# Values estimated by a neural network for known or invented materials

[ML-r²SCAN+rVV10] amorphous Hf94Sc6 oxynitride with 49% N (remark: a learned potential made the glass): average cation coordination number = 5.88